Machine-learning estimates, not calculations

1. PdSi (111) [Pnma]/MgBr2 (0001) [P-3m1]: estimated r2SCAN+rVV10 (remark: this method failed a lab check: work of separation) work per unit area to separate the interface into two free surfaces 0.3 J/m^2
2. K(110) on Mo-ended SrMoO3(001) (cubic perovskite structure): estimated r2SCAN+rVV10 (remark: this method has passed no lab check, and failed one on pairs that react) reversible work per unit area to separate the interface into two free surfaces 0.79 J/m^2
3. BaZnF4 (110) [Cmc2_1]/BaTe2 (101) [I4/mcm]: estimated r2SCAN+rVV10 work per unit area to separate the interface into two free surfaces 0.82 J/m^2
4. W2C (111) [Pbcn]/TaO2 (110) [P4_2/mnm]: estimated r2SCAN+rVV10 work per unit area to separate the interface into two free surfaces 2.58 J/m^2
5. ThO2 (110) [Fm-3m]/LaGaO3 (100) [Pnma]: estimated r2SCAN+rVV10 work per unit area to separate the interface into two free surfaces 1.46 J/m^2
6. MoC (10-10) [P-6m2]/NbIr3 (100) [Pm-3m]: estimated r2SCAN+rVV10 work per unit area to separate the interface into two free surfaces 5.75 J/m^2
7. CaTiO3 (010) [Pnma]/SmSI (0001) [R-3m]: estimated r2SCAN+rVV10 work per unit area to separate the interface into two free surfaces 0.39 J/m^2
8. ScNi2 (111) [Fd-3m]/La (0001) [P6_3/mmc]: estimated r2SCAN+rVV10 work per unit area to separate the interface into two free surfaces 3.07 J/m^2
9. VNi3 (101) [I4/mmm]/NiSb (0001) [P6_3/mmc]: estimated r2SCAN+rVV10 work per unit area to separate the interface into two free surfaces 4.49 J/m^2
10. Im-3m Cr(110) on Pnma ZrPtGe(001): estimated r2SCAN+rVV10 work per unit area to separate the interface into two free surfaces 4.01 J/m^2
11. P63/mmc PtSn(10-11) on Fm-3m Pd(110): estimated r2SCAN+rVV10 work per unit area to separate the interface into two free surfaces 3.42 J/m^2
12. Fm-3m LaH2(111) on Pm-3m Pd3Sn(110): estimated r2SCAN+rVV10 work per unit area to separate the interface into two free surfaces 2.64 J/m^2
13. Pt3Si (11-1) [C2/m]/SiC2N4 (100) [Pn-3m]: estimated r2SCAN+rVV10 (remark: this method failed a lab check: work of separation) work per unit area to separate the interface into two free surfaces 0.8 J/m^2
14. HfIr3 (110) [Pm-3m]/Ta2C (01-11) [P-3m1]: estimated r2SCAN+rVV10 work per unit area to separate the interface into two free surfaces 5.64 J/m^2
15. Tl(0001) on Ti-ended Ti2GaC(0001) (211 MAX structure): estimated r2SCAN+rVV10 (remark: this method has passed no lab check, and failed one on pairs that react) reversible work per unit area to separate the interface into two free surfaces 2.4 J/m^2
16. P-3m1 ZrTe2(0001) on Pbcn W2C(101): estimated r2SCAN+rVV10 work per unit area to separate the interface into two free surfaces 1.78 J/m^2
17. Pnma SrHfO3(010) on Pnma CaSnO3(010): estimated r2SCAN+rVV10 work per unit area to separate the interface into two free surfaces 3.12 J/m^2
18. film of Ag (111) on V2C (110) (ζ-Fe2N type): estimated r2SCAN+rVV10 (remark: this method has passed no lab check, and failed one on pairs that react) reversible work per unit area to separate the interface into two free surfaces 2.53 J/m^2
19. Ac2O3 (0001) [P-3m1]/Mg3BN3 (10-12) [P6_3/mmc]: estimated r2SCAN+rVV10 work per unit area to separate the interface into two free surfaces 1.54 J/m^2
20. I-4 Cu2ZnSnSe4(001) on I4/mmm K2MgH4(001): estimated r2SCAN+rVV10 work per unit area to separate the interface into two free surfaces 0.88 J/m^2
21. SnO (001) [P4/nmm]/CaMnO3 (010) [Pnma]: estimated r2SCAN+rVV10 work per unit area to separate the interface into two free surfaces 0.86 J/m^2
22. GeTe (11-20) [R3m]/KF (100) [Fm-3m]: estimated r2SCAN+rVV10 work per unit area to separate the interface into two free surfaces 0.21 J/m^2
23. NdB6 (111) [Pm-3m]/Tm2O2S (0001) [P-3m1]: estimated r2SCAN+rVV10 (remark: this method failed a lab check: work of separation) work per unit area to separate the interface into two free surfaces 1.48 J/m^2
24. SrZn2As2 (0001) [P-3m1]/HfO2 (101) [P4_2/nmc]: estimated r2SCAN+rVV10 work per unit area to separate the interface into two free surfaces 0.79 J/m^2
25. film of Zn (0001) on HfC (001) (rock salt type): estimated r2SCAN+rVV10 (remark: this method has passed no lab check, and failed one on pairs that react) reversible work per unit area to separate the interface into two free surfaces 1.84 J/m^2
26. film of Sb (0001) on Y2Si2O7 (111) (thortveitite type): estimated r2SCAN+rVV10 (remark: this method failed a lab check: a work of adhesion's change between two substrates) reversible work per unit area to separate the interface into two free surfaces 0.35 J/m^2
27. LiC (112) [Immm]/AlAs (110) [F-43m]: estimated r2SCAN+rVV10 work per unit area to separate the interface into two free surfaces 1.34 J/m^2
28. Ni3Si (110) [Pm-3m]/NbP (001) [I4_1md]: estimated r2SCAN+rVV10 work per unit area to separate the interface into two free surfaces 5.23 J/m^2
29. BaTiO3 (100) [Amm2]/Si (110) [Fd-3m]: estimated r2SCAN+rVV10 work per unit area to separate the interface into two free surfaces 1.68 J/m^2
30. ScAl3 (111) [Pm-3m]/Ag (100) [Fm-3m]: estimated r2SCAN+rVV10 work per unit area to separate the interface into two free surfaces 2.22 J/m^2
31. V3B2 (100) [P4/mbm]/AgAuF4 (101) [I4/mcm]: estimated r2SCAN+rVV10 (remark: this method failed a lab check: work of separation) work per unit area to separate the interface into two free surfaces 3.88 J/m^2
32. IrGe (011) [Pnma]/BaGeO3 (001) [P2_12_12_1]: estimated r2SCAN+rVV10 (remark: this method failed a lab check: work of separation) work per unit area to separate the interface into two free surfaces 1.05 J/m^2